Surrogate-model predictions

According to ML-r2SCAN+rVV10, a film of cubic LaNi<sub>2</sub>(110) on antiperovskite K<sub>3</sub>AuO(110) (remark: this method failed a lab check: work of separation) has a separation work of 1.6 J m⁻².

At the ML-r2SCAN+rVV10 level, a film of rhombohedral NaNO<sub>3</sub>(0001) on rhombohedral Ba<sub>3</sub>As<sub>2</sub>O<sub>8</sub>(0001) shows a separation work of 0.3 J m⁻².

According to ML-r2SCAN+rVV10, a film of orthorhombic BaZnOS(110) on marcasite-type OsSb<sub>2</sub>(010) has a separation work of 1.2 J m⁻².

According to ML-r2SCAN+rVV10, a film of CsCl-type PrCd(100) on hexagonal MoSe<sub>2</sub>(0001) (remark: this method failed a lab check: work of separation) has a separation work of 1.2 J m⁻².